# Predictions of a model fitted to DFT for real and hypothetical materials

SrZr0.5Ti0.5O3–LaSc0.5Lu0.5O3 heterointerface on Sr0.5Pb0.5TiO3(001) by an ML model of a dielectric-dependent hybrid + SOC (remark: this method failed a lab check) -> valence band step from LaSc0.5Lu0.5O3 to SrZr0.5Ti0.5O3 -0.59 eV
AgNbO3–BaZr0.75Hf0.25O3 heterointerface on LaGa0.5Sc0.5O3(001) by an ML model of a dielectric-dependent hybrid + SOC (remark: this method failed a lab check) -> valence band step from BaZr0.75Hf0.25O3 to AgNbO3 1.09 eV
PbHfO3–Ba0.5Ca0.5ZrO3 heterointerface on SrZr0.75Hf0.25O3(001) by an ML model of a dielectric-dependent hybrid + SOC (remark: this method failed a lab check) -> valence band step from Ba0.5Ca0.5ZrO3 to PbHfO3 1.20 eV
Y0.5Bi0.5ScO3–BaTiO3 heterointerface on BaTi0.5Ge0.5O3(001) by an ML model of a dielectric-dependent hybrid + SOC (remark: this method failed a lab check) -> valence band step from BaTiO3 to Y0.5Bi0.5ScO3 0.78 eV
Y0.5Bi0.5ScO3–Ba0.5Pb0.5Zr0.75Ge0.25O3 heterointerface on KTaO3(001) by an ML model of a dielectric-dependent hybrid + SOC (remark: this method failed a lab check) -> valence band step from Ba0.5Pb0.5Zr0.75Ge0.25O3 to Y0.5Bi0.5ScO3 0.36 eV
K0.5Ag0.5TaO3–KTa0.5Sb0.5O3 heterointerface on AgNbO3(001) by an ML model of a dielectric-dependent hybrid + SOC (remark: this method failed a lab check) -> valence band step from KTa0.5Sb0.5O3 to K0.5Ag0.5TaO3 0.76 eV
PbTiO3–SrSn0.75Ti0.25O3 heterointerface on GdScO3(001) by an ML model of a dielectric-dependent hybrid + SOC (remark: this method failed a lab check) -> valence band step from SrSn0.75Ti0.25O3 to PbTiO3 1.59 eV
PbHfO3/BaSnO3 on BiInO3(001) by an ML model of a dielectric-dependent hybrid + SOC (remark: this method failed a lab check) -> valence band step from BaSnO3 to PbHfO3 1.25 eV
β-Lu0.25In0.5Ga1.25O3–β-(Al0.125Ga0.875)2O3 heterointerface on β-Al0.5Ga1.5O3(001) by an ML model of a dielectric-dependent hybrid + SOC (remark: this method failed a lab check) -> valence band step from β-Al0.25Ga1.75O3 to β-Lu0.25In0.5Ga1.25O3 0.32 eV
Sr0.5Pb0.5Zr0.5Sn0.5O3–KTaO3 heterointerface on Sr0.5Pb0.5TiO3(001) by an ML model of a dielectric-dependent hybrid + SOC (remark: this method failed a lab check) -> valence band step from KTaO3 to Sr0.5Pb0.5Zr0.5Sn0.5O3 0.99 eV
PbZrO3–LaInO3 heterointerface on SrTiO3(001) by an ML model of a dielectric-dependent hybrid + SOC (remark: this method failed a lab check) -> valence band step from LaInO3 to PbZrO3 0.73 eV
KNbO3–PbZrO3 heterointerface on K0.5Ag0.5Nb0.75Sb0.25O3(001) by an ML model of a dielectric-dependent hybrid + SOC (remark: this method failed a lab check) -> valence band step from PbZrO3 to KNbO3 -0.81 eV
K0.5Ag0.5TaO3/LaAl0.75Sc0.25O3 on BaSn0.25Ti0.75O3(001) by an ML model of a dielectric-dependent hybrid + SOC (remark: this method failed a lab check) -> valence band step from LaAl0.75Sc0.25O3 to K0.5Ag0.5TaO3 0.14 eV
AgSbO3–NaSbO3 heterointerface on PbZr0.25Hf0.75O3(001) by an ML model of a dielectric-dependent hybrid + SOC (remark: this method failed a lab check) -> valence band step from NaSbO3 to AgSbO3 1.05 eV
SrZr0.25Sn0.75O3–K0.5Na0.5SbO3 heterointerface on LaScO3(001) by an ML model of a dielectric-dependent hybrid + SOC (remark: this method failed a lab check) -> valence band step from K0.5Na0.5SbO3 to SrZr0.25Sn0.75O3 -0.22 eV
Ca0.5Pb0.5TiO3–PbTiO3 heterointerface on SrSnO3(001) by an ML model of a dielectric-dependent hybrid + SOC (remark: this method failed a lab check) -> valence band step from PbTiO3 to Ca0.5Pb0.5TiO3 0.05 eV
β-Al0.25In0.25Ga1.5O3–β-Al1.5In0.25Lu0.25O3 heterointerface on β-Al0.5Ga1.5O3(001) by an ML model of a dielectric-dependent hybrid + SOC (remark: this method failed a lab check) -> valence band step from β-Al1.5In0.25Lu0.25O3 to β-Al0.25In0.25Ga1.5O3 0.22 eV
KTaO3–SrHf0.25Ti0.75O3 heterointerface on KTaO3(001) by an ML model of a dielectric-dependent hybrid + SOC (remark: this method failed a lab check) -> valence band step from SrHf0.25Ti0.75O3 to KTaO3 -0.20 eV
NaTa0.5Nb0.5O3–LaLu0.75Y0.25O3 heterointerface on LaInO3(001) by an ML model of a dielectric-dependent hybrid + SOC (remark: this method failed a lab check) -> valence band step from LaLu0.75Y0.25O3 to NaTa0.5Nb0.5O3 -0.07 eV
β-Al1.25In0.5Ga0.25O3–β-(In0.125Ga0.875)2O3 heterointerface on β-Al0.5Ga1.5O3(010) by an ML model of a dielectric-dependent hybrid + SOC (remark: this method failed a lab check) -> valence band step from β-In0.25Ga1.75O3 to β-Al1.25In0.5Ga0.25O3 -0.09 eV
β-(Al0.75Ga0.25)2O3–β-Ga2O3 heterointerface on β-AlGaO3(001) by an ML model of a dielectric-dependent hybrid + SOC (remark: this method failed a lab check) -> valence band step from β-Ga2O3 to β-Al1.5Ga0.5O3 -0.29 eV
BaSnO3–CaZrO3 heterointerface on Ba0.5Pb0.5TiO3(001) by an ML model of a dielectric-dependent hybrid + SOC (remark: this method failed a lab check) -> valence band step from CaZrO3 to BaSnO3 -0.31 eV
NaNbO3–PbHfO3 heterointerface on SrTiO3(001) by an ML model of a dielectric-dependent hybrid + SOC (remark: this method failed a lab check) -> valence band step from PbHfO3 to NaNbO3 -0.95 eV
β-(Al0.25Ga0.75)2O3–β-(Al0.625Ga0.375)2O3 heterointerface on β-In0.25Ga1.75O3(010) by an ML model of a dielectric-dependent hybrid + SOC (remark: this method failed a lab check) -> valence band step from β-Al1.25Ga0.75O3 to β-Al0.5Ga1.5O3 0.15 eV
β-(Al0.75Ga0.25)2O3–β-Al0.25In0.25Ga1.5O3 heterointerface on β-Al0.25Ga1.75O3(−201) by an ML model of a dielectric-dependent hybrid + SOC (remark: this method failed a lab check) -> valence band step from β-Al0.25In0.25Ga1.5O3 to β-Al1.5Ga0.5O3 -0.49 eV
PbTiO3–BaTiO3 heterointerface on SrTiO3(001) by an ML model of a dielectric-dependent hybrid + SOC (remark: this method failed a lab check) -> valence band step from BaTiO3 to PbTiO3 0.89 eV
KTa0.5Nb0.5O3–SrSnO3 heterointerface on SrSnO3(001) by an ML model of a dielectric-dependent hybrid + SOC (remark: this method failed a lab check) -> valence band step from SrSnO3 to KTa0.5Nb0.5O3 0.65 eV
CaSnO3–La0.5Bi0.5ScO3 heterointerface on KTaO3(001) by an ML model of a dielectric-dependent hybrid + SOC (remark: this method failed a lab check) -> valence band step from La0.5Bi0.5ScO3 to CaSnO3 -1.65 eV
LaScO3–La0.5Y0.5ScO3 heterointerface on GdScO3(001) by an ML model of a dielectric-dependent hybrid + SOC (remark: this method failed a lab check) -> valence band step from La0.5Y0.5ScO3 to LaScO3 0.01 eV
Ba0.5Pb0.5Zr0.5Ti0.5O3–Ba0.5Pb0.5Hf0.25Ge0.75O3 heterointerface on BiInO3(001) by an ML model of a dielectric-dependent hybrid + SOC (remark: this method failed a lab check) -> valence band step from Ba0.5Pb0.5Hf0.25Ge0.75O3 to Ba0.5Pb0.5Zr0.5Ti0.5O3 0.15 eV
LaInO3–Ba0.5Ca0.5SnO3 heterointerface on BaZrO3(001) by an ML model of a dielectric-dependent hybrid + SOC (remark: this method failed a lab check) -> valence band step from Ba0.5Ca0.5SnO3 to LaInO3 0.65 eV
BaTi0.5Ge0.5O3–PbHf0.5Ti0.5O3 heterointerface on BaTi0.5Ge0.5O3(001) by an ML model of a dielectric-dependent hybrid + SOC (remark: this method failed a lab check) -> valence band step from PbHf0.5Ti0.5O3 to BaTi0.5Ge0.5O3 -0.96 eV